Estimated by a model fitted to DFT

P63mc Ru7B3(0001) on Fm-3m Au(111) by ML-estimated r2SCAN+rVV10 -> work of separation (WoS) 3.23 J/m²
Pnma ZrGe (010) deposited on Fm-3m Cu (100) by ML-estimated r2SCAN+rVV10 -> work of separation (WoS) 2.72 J/m²
Pm-3m TmTl (110) deposited on P63/mmc AlTi4N3 (0001) by ML-estimated r2SCAN+rVV10 -> work of separation (WoS) 3.11 J/m²
P63/mmc CrSb (10-10) deposited on Fm-3m Fe3Si (110) by ML-estimated r2SCAN+rVV10 -> work of separation (WoS) 2.84 J/m²
RuAl (110) coating on Ni2Si (101) (Co2Si type) by ML-estimated r2SCAN+rVV10 (remark: this method has passed no lab check, and failed one on pairs that react) -> interfacial cleavage energy 4.16 J/m²
P63/mmc Ti3SiC2 (0001) deposited on P-3m1 Mg3Sb2 (0001) by ML-estimated r2SCAN+rVV10 (remark: this method failed a lab check: work of separation) -> work of separation (WoS) 2.37 J/m²
R-3m B6As (10-11) deposited on F-43m CdSe (110) by ML-estimated r2SCAN+rVV10 -> work of separation (WoS) 1.46 J/m²
Im-3m Li (110) deposited on P21/c NdSe2 (100) by ML-estimated r2SCAN+rVV10 (remark: this method failed a lab check: work of separation) -> work of separation (WoS) 1.34 J/m²
Pm-3m CuAu3 (100) deposited on Pm-3m BaZrO3 (100) by ML-estimated r2SCAN+rVV10 (remark: this method failed a lab check: work of separation) -> work of separation (WoS) 1.51 J/m²
Fm-3m Al (100) deposited on F-43m ZnS (100) by ML-estimated r2SCAN+rVV10 (remark: this method failed a lab check: work of separation) -> work of separation (WoS) 0.92 J/m²
TiAl (101) coating on BaWO4 (101) (scheelite type) by ML-estimated r2SCAN+rVV10 (remark: this method failed a lab check: a work of adhesion's change between two substrates) -> interfacial cleavage energy 0.66 J/m²
Ce (001) coating on PdSi (111) (MnP type) by ML-estimated r2SCAN+rVV10 (remark: this method has passed no lab check, and failed one on pairs that react) -> interfacial cleavage energy 3.02 J/m²
F-43m CdSe (110) deposited on Fddd Sc2Se3 (001) by ML-estimated r2SCAN+rVV10 -> work of separation (WoS) 0.47 J/m²
Fm-3m ThGe(100) on P-421m BaS3(001) by ML-estimated r2SCAN+rVV10 (remark: this method failed a lab check: work of separation) -> work of separation (WoS) 1.83 J/m²
I4/mmm TiGa3(001) on P4/mmm NbIr(100) by ML-estimated r2SCAN+rVV10 -> work of separation (WoS) 4.36 J/m²
TiAl (101) coating on PtSi (011) (MnP type) by ML-estimated r2SCAN+rVV10 (remark: this method has passed no lab check, and failed one on pairs that react) -> interfacial cleavage energy 2.93 J/m²
P6222 NbSi2 (10-10) deposited on I4/mmm CaO2 (001) by ML-estimated r2SCAN+rVV10 (remark: this method failed a lab check: work of separation) -> work of separation (WoS) 5.53 J/m²
Fm-3m Co2FeSi(110) on Pm-3m Sr3SnO(100) by ML-estimated r2SCAN+rVV10 -> work of separation (WoS) 2.09 J/m²
V (110) coating on YB-ended YB2 (11−21) (aluminium diboride type) by ML-estimated r2SCAN+rVV10 (remark: this method has passed no lab check, and failed one on pairs that react) -> interfacial cleavage energy 4.31 J/m²
R-3m RbTmO2(10-14) on I-42d CuAlS2(110) by ML-estimated r2SCAN+rVV10 -> work of separation (WoS) 0.98 J/m²
Cmcm ZrSi2(010) on R-3m PdCoO2(01-15) by ML-estimated r2SCAN+rVV10 -> work of separation (WoS) 4.39 J/m²
P4/mmm SrNb4O6 (001) deposited on P-3m1 Ag2F (10-10) by ML-estimated r2SCAN+rVV10 -> work of separation (WoS) 2.28 J/m²
P-3m1 CaZn2P2 (10-11) deposited on P-3m1 Nd2O3 (0001) by ML-estimated r2SCAN+rVV10 -> work of separation (WoS) 0.79 J/m²
Pbca PdS2 (001) deposited on Pna21 BiInO3 (100) by ML-estimated r2SCAN+rVV10 -> work of separation (WoS) 0.4 J/m²